# A fitted model's guesses for real and hypothetical materials (not calculations)

junction between β-Al$_{0.25}$In$_{0.5}$Ga$_{1.25}$O$_3$ and β-Ga$_2$O$_3$, ($\bar{2}$01) orientation, at the in-plane lattice constant of β-Ga$_2$O$_3$ by an ML model of a dielectric-dependent hybrid+SOC (remark: this method failed a lab check) → band offset CBM(β-Ga$_2$O$_3$) − CBM(β-Al$_{0.25}$In$_{0.5}$Ga$_{1.25}$O$_3$) 0.04 eV
junction between CaSnO$_3$ and K$_{0.5}$Ag$_{0.5}$Ta$_{0.25}$Nb$_{0.75}$O$_3$, (001) orientation, at the in-plane lattice constant of AgNbO$_3$ by an ML model of a dielectric-dependent hybrid+SOC (remark: this method failed a lab check) → band offset CBM(K$_{0.5}$Ag$_{0.5}$Ta$_{0.25}$Nb$_{0.75}$O$_3$) − CBM(CaSnO$_3$) -1.23 eV
junction between K$_{0.5}$Na$_{0.5}$Ta$_{0.5}$Sb$_{0.5}$O$_3$ and SrSnO$_3$, (001) orientation, at the in-plane lattice constant of La$_{0.5}$Y$_{0.5}$Al$_{0.25}$Lu$_{0.75}$O$_3$ by an ML model of a dielectric-dependent hybrid+SOC (remark: this method failed a lab check) → band offset CBM(SrSnO$_3$) − CBM(K$_{0.5}$Na$_{0.5}$Ta$_{0.5}$Sb$_{0.5}$O$_3$) -0.72 eV
junction between β-Al$_{1.5}$In$_{0.5}$O$_3$ and β-Al$_{1.25}$In$_{0.25}$Ga$_{0.5}$O$_3$, (001) orientation, at the in-plane lattice constant of β-AlGaO$_3$ by an ML model of a dielectric-dependent hybrid+SOC (remark: this method failed a lab check) → band offset CBM(β-Al$_{1.25}$In$_{0.25}$Ga$_{0.5}$O$_3$) − CBM(β-Al$_{1.5}$In$_{0.5}$O$_3$) -0.11 eV
junction between SrHfO$_3$ and KTaO$_3$, (001) orientation, at the in-plane lattice constant of Ba$_{0.5}$Pb$_{0.5}$SnO$_3$ by an ML model of a dielectric-dependent hybrid+SOC (remark: this method failed a lab check) → band offset CBM(KTaO$_3$) − CBM(SrHfO$_3$) -2.34 eV
junction between Ba$_{0.5}$Pb$_{0.5}$TiO$_3$ and NaTa$_{0.5}$Sb$_{0.5}$O$_3$, (001) orientation, at the in-plane lattice constant of Ba$_{0.5}$Pb$_{0.5}$Hf$_{0.25}$Ti$_{0.75}$O$_3$ by an ML model of a dielectric-dependent hybrid+SOC (remark: this method failed a lab check) → band offset CBM(NaTa$_{0.5}$Sb$_{0.5}$O$_3$) − CBM(Ba$_{0.5}$Pb$_{0.5}$TiO$_3$) 0.84 eV
Ba0.5Ca0.5Hf0.25Sn0.75O3/PbHf0.75Ti0.25O3 on SrTiO3(001) by an ML model of a dielectric-dependent hybrid+SOC (remark: this method failed a lab check) → band offset CBM(PbHf$_{0.75}$Ti$_{0.25}$O$_3$) − CBM(Ba$_{0.5}$Ca$_{0.5}$Hf$_{0.25}$Sn$_{0.75}$O$_3$) -0.72 eV
LaAl0.5Sc0.5O3/La0.5Bi0.5Al0.25In0.75O3 on CaZr0.75Ti0.25O3(001) by an ML model of a dielectric-dependent hybrid+SOC (remark: this method failed a lab check) → band offset CBM(La$_{0.5}$Bi$_{0.5}$Al$_{0.25}$In$_{0.75}$O$_3$) − CBM(LaAl$_{0.5}$Sc$_{0.5}$O$_3$) -1.56 eV
junction between SrHfO$_3$ and LaInO$_3$, (001) orientation, at the in-plane lattice constant of SrHfO$_3$ by an ML model of a dielectric-dependent hybrid+SOC (remark: this method failed a lab check) → band offset CBM(LaInO$_3$) − CBM(SrHfO$_3$) -0.92 eV
junction between SrHf$_{0.5}$Ti$_{0.5}$O$_3$ and Sr$_{0.5}$Ca$_{0.5}$Zr$_{0.75}$Ti$_{0.25}$O$_3$, (001) orientation, at the in-plane lattice constant of PbSnO$_3$ by an ML model of a dielectric-dependent hybrid+SOC (remark: this method failed a lab check) → band offset CBM(Sr$_{0.5}$Ca$_{0.5}$Zr$_{0.75}$Ti$_{0.25}$O$_3$) − CBM(SrHf$_{0.5}$Ti$_{0.5}$O$_3$) -0.02 eV
junction between β-AlIn$_{0.25}$Ga$_{0.75}$O$_3$ and β-Al$_{1.25}$In$_{0.5}$Ga$_{0.25}$O$_3$, (010) orientation, at the in-plane lattice constant of β-Al$_{1.25}$Ga$_{0.75}$O$_3$ by an ML model of a dielectric-dependent hybrid+SOC (remark: this method failed a lab check) → band offset CBM(β-Al$_{1.25}$In$_{0.5}$Ga$_{0.25}$O$_3$) − CBM(β-AlIn$_{0.25}$Ga$_{0.75}$O$_3$) -0.30 eV
junction between Sr$_{0.5}$Ca$_{0.5}$SnO$_3$ and PbZrO$_3$, (001) orientation, at the in-plane lattice constant of KTaO$_3$ by an ML model of a dielectric-dependent hybrid+SOC (remark: this method failed a lab check) → band offset CBM(PbZrO$_3$) − CBM(Sr$_{0.5}$Ca$_{0.5}$SnO$_3$) -0.02 eV
junction between Sr$_{0.5}$Pb$_{0.5}$ZrO$_3$ and YAl$_{0.5}$Lu$_{0.5}$O$_3$, (001) orientation, at the in-plane lattice constant of Ba$_{0.5}$Pb$_{0.5}$HfO$_3$ by an ML model of a dielectric-dependent hybrid+SOC (remark: this method failed a lab check) → band offset CBM(YAl$_{0.5}$Lu$_{0.5}$O$_3$) − CBM(Sr$_{0.5}$Pb$_{0.5}$ZrO$_3$) 1.54 eV
junction between CaZrO$_3$ and CaHf$_{0.5}$Sn$_{0.5}$O$_3$, (001) orientation, at the in-plane lattice constant of BaTiO$_3$ by an ML model of a dielectric-dependent hybrid+SOC (remark: this method failed a lab check) → band offset CBM(CaHf$_{0.5}$Sn$_{0.5}$O$_3$) − CBM(CaZrO$_3$) 0.38 eV
KTa0.75Sb0.25O3/BaZr0.25Ti0.75O3 on SrTiO3(001) by an ML model of a dielectric-dependent hybrid+SOC (remark: this method failed a lab check) → band offset CBM(BaZr$_{0.25}$Ti$_{0.75}$O$_3$) − CBM(KTa$_{0.75}$Sb$_{0.25}$O$_3$) -0.31 eV
junction between YAl$_{0.5}$Sc$_{0.5}$O$_3$ and YInO$_3$, (001) orientation, at the in-plane lattice constant of Ba$_{0.5}$Pb$_{0.5}$Zr$_{0.5}$Ti$_{0.5}$O$_3$ by an ML model of a dielectric-dependent hybrid+SOC (remark: this method failed a lab check) → band offset CBM(YInO$_3$) − CBM(YAl$_{0.5}$Sc$_{0.5}$O$_3$) -1.55 eV